Wherever a method is named below, the value is a machine-learned estimate of what it would give, not a calculation or measurement. Some random noise has been added.

Method: estimated HSE06; property: binding energy (positive if they attract) (between neutral defects); structure: palladium in an interstitial position paired with a bromine-for-carbon substitution (Pdᵢ–Br_{C}) in 3C-carborundum (F4̄3m); value: 1.42 eV.
For the Eb (positive if bound) for neutral pair from neutral constituents for Co_i–Cu_Zr in ordered Hf0.5Zr0.5O2 (Pc, an ordered alloy), the estimated HSE06 value is 5.7 eV.
For a pair made of a Zn dopant on a Zr site and a Fe dopant on a Hf site in ZrHfO₄ (Pc, an ordered alloy), we find the estimated HSE06 binding energy Eb for neutral defects (positive means attraction) to be about 0.9 eV.
With exchange and correlation described by estimated HSE06, the binding energy (positive if they attract) (between neutral defects) for interstitial Ni next to interstitial S in monoclinic ZrO2 (P21/c) is 2.56 eV.
For a system consisting of single-layer WS<sub>2</sub> containing an adsorbed H atom and an adsorbed H atom as nearest neighbours, the estimated HSE06 binding energy (cost of moving the two defects far apart, all species neutral) is about 2.6 eV.
This section concerns the fluorine-nickel pair (F(C)–Niᵢ) in diamond (C), whose Eb (neutral pair from neutral constituents, positive = bound) in estimated HSE06 is 6.9 eV.
